Machine-learning estimates, not calculations

BN [F-43m], C on N's site next to Ta on B's site by estimated DFT-HSE06 => pairing energy (Fermi energy at the valence band edge, positive if bound) 0.83 eV
diamond cubic Si [Fd-3m], interstitial Fe next to interstitial K by ML-estimated DFT-HSE06 => pairing energy (Fe_i^{0} + K_i^{+} ⇌ (Fe_i-K_i)^{+}, positive if bound) 0.19 eV
C [Fd-3m], Ca on C's site next to O on C's site by ML-predicted DFT-HSE06 => pairing energy (neutral defects, positive if bound) 5.89 eV
HfZrO4 [#7], pair made of a zirconium antisite on the oxygen site and a missing zirconium atom, ordered alloy by estimated DFT-HSE06 => pairing energy (Zr_O^{-} + V_Zr^{4-} ⇌ (Zr_O-V_Zr)^{5-}, positive if bound) 1.13 eV
hexagonal La2O3 [#164], pair made of magnesium substituting for lanthanum and nitrogen substituting for oxygen by ML-DFT-HSE06 => pairing energy (Mg_La^{-} + N_O^{4+} ⇌ (Mg_La-N_O)^{3+}, positive if bound) 1.8 eV
rhombohedral perovskite LaAlO3, pair made of fluorine substituting for oxygen and molybdenum substituting for aluminum by ML-predicted DFT-HSE06 => pairing energy (Fermi energy at the valence band edge, positive if bound) -0.51 eV
HfO2 [#29], pair made of carbon substituting for oxygen and indium substituting for hafnium by surrogate DFT-HSE06 => pairing energy (C_O^{4+} + In_Hf^{-} ⇌ (C_O-In_Hf)^{3+}, positive if bound) 1.41 eV
4H-SiC, pair made of a silicon antisite on the carbon site and a missing silicon atom by estimated DFT-HSE06 => pairing energy (neutral defects, positive if bound) 2.62 eV
cubic Y2O3 [Ia-3], Cu on Y's site next to interstitial H by estimated DFT-HSE06 => pairing energy (Cu_Y^{2-} + H_i^{+} ⇌ (Cu_Y-H_i)^{-}, positive if bound) 1.45 eV
anatase TiO2, pair made of silicon substituting for oxygen and a nitrogen interstitial by ML-estimated DFT-HSE06 => pairing energy (Si_O^{6+} + N_i^{2+} ⇌ (Si_O-N_i)^{8+}, positive if bound) -0.83 eV
α-quartz SiO2, pair made of niobium substituting for silicon and a missing silicon atom by ML-DFT-HSE06 => pairing energy (neutral defects, positive if bound) 4.75 eV
m-ZrO2, pair made of barium substituting for zirconium and niobium substituting for zirconium by ML-DFT-HSE06 => pairing energy (Ba_Zr^{2-} + Nb_Zr^{0} ⇌ (Ba_Zr-Nb_Zr)^{2-}, positive if bound) 0.2 eV
corundum (Al2O3), pair made of sulfur substituting for oxygen and the oxygen self-interstitial by ML-predicted DFT-HSE06 => pairing energy (S_O^{2+} + O_i^{0} ⇌ (S_O-O_i)^{2+}, positive if bound) 2.25 eV
bixbyite In2O3 [#206], pair made of gallium substituting for oxygen and titanium substituting for indium by ML-DFT-HSE06 => pairing energy (neutral defects, positive if bound) 1.41 eV
zinc-blende CdTe [#216], pair made of gallium substituting for cadmium and a chromium interstitial by ML-estimated DFT-HSE06 => pairing energy (Ga_Cd^{+} + Cr_i^{+} ⇌ (Ga_Cd-Cr_i)^{2+}, positive if bound) -0.2 eV
zinc-blende SiGe, pair made of phosphorus substituting for germanium and a nickel interstitial, ordered alloy by ML-estimated DFT-HSE06 => pairing energy (P_Ge^{+} + Ni_i^{0} + e⁻ ⇌ (P_Ge-Ni_i)^{0}, positive if bound) 0.13 eV
monoclinic Ga2O3, pair made of copper substituting for gallium and fluorine substituting for oxygen by ML-predicted DFT-HSE06 => pairing energy (Cu_Ga^{0} + F_O^{+} ⇌ (Cu_Ga-F_O)^{+}, positive if bound) 0.51 eV
wurtzite AlN [P63mc], C on N's site next to Cl on N's site by ML-predicted DFT-HSE06 => pairing energy (C_N^{0} + Cl_N^{2+} ⇌ (C_N-Cl_N)^{2+}, positive if bound) 0.23 eV
InGaZnO4 [#10], pair made of cadmium substituting for zinc and tin substituting for gallium, ordered alloy by ML-predicted DFT-HSE06 => pairing energy (neutral defects, positive if bound) 0.01 eV
β-Si3N4 [P63/m], Hf on Si's site next to Nb on Si's site by ML-predicted DFT-HSE06 => pairing energy (Hf_Si^{2-} + Nb_Si^{-} ⇌ (Hf_Si-Nb_Si)^{3-}, positive if bound) 0.13 eV
diamond-cubic Ge [#227], pair made of gallium at a substitutional site and palladium at a substitutional site by ML-predicted DFT-HSE06 => pairing energy (neutral defects, positive if bound) 0.58 eV
tetragonal GeO2, pair made of cadmium substituting for germanium and tin substituting for germanium by surrogate DFT-HSE06 => pairing energy (Fermi energy at the conduction band edge, positive if bound) -0.04 eV
rutile SnO2 [P42/mnm], B on Sn's site next to La on Sn's site by surrogate DFT-HSE06 => pairing energy (B_Sn^{-} + La_Sn^{-} ⇌ (B_Sn-La_Sn)^{2-}, positive if bound) 0.33 eV
zinc-blende InP [F-43m], Mo on In's site next to Te on P's site by surrogate DFT-HSE06 => pairing energy (Mo_In^{+} + Te_P^{+} ⇌ (Mo_In-Te_P)^{2+}, positive if bound) -0.02 eV
2H-WSe2 [P63/mmc], Mo on W's site next to Si on Se's site by ML-DFT-HSE06 => pairing energy (Mo_W^{0} + Si_Se^{0} ⇌ (Mo_W-Si_Se)^{0}, positive if bound) 0 eV
sinoite (Si2N2O), pair made of a missing oxygen atom and a sodium interstitial by ML-predicted DFT-HSE06 => pairing energy (Fermi energy at the valence band edge, positive if bound) -1.24 eV
wurtzite GaN [#186], pair made of antimony substituting for gallium and a missing nitrogen atom by ML-estimated DFT-HSE06 => pairing energy (Sb_Ga^{2+} + V_N^{-} + e⁻ ⇌ (Sb_Ga-V_N)^{0}, positive if bound) 2.55 eV
sphalerite (ZnS), pair made of silver substituting for zinc and a chlorine interstitial by ML-predicted DFT-HSE06 => pairing energy (Ag_Zn^{-} + Cl_i^{0} ⇌ (Ag_Zn-Cl_i)^{-}, positive if bound) 0.39 eV
molybdenite (MoS2) [#194], pair made of chlorine substituting for sulfur and silicon substituting for sulfur by estimated DFT-HSE06 => pairing energy (Cl_S^{+} + Si_S^{-} ⇌ (Cl_S-Si_S)^{0}, positive if bound) 0.58 eV